HfIrPd2O4 (Pmmm)
functional: ML-r2SCAN meta-GGA
incompressibility: 190 GPa

RhBiS (P213)
functional: ML-r2SCAN+rVV10
incompressibility: 123 GPa

ordered Sr0.5Ca0.5PdZn (P-3m1)
functional: ML-r2SCAN meta-GGA
incompressibility: 56 GPa

Sc2Mg5O8 (I4/mmm)
functional: ML-r2SCAN meta-GGA
incompressibility: 161 GPa

Na4Hf2CuPd3F20 (P-1)
functional: ML-r2SCAN+U
incompressibility: 40.0 GPa

Mg2LaTaO6 (Pc)
functional: ML-r2SCAN meta-GGA
incompressibility: 162 GPa

Cu4Au3Bi4 (Immm)
functional: ML-r2SCAN+rVV10
incompressibility: 90 GPa

Ta12Al3Fe10Co2 (R-3)
functional: ML-r2SCAN meta-GGA
incompressibility: 209 GPa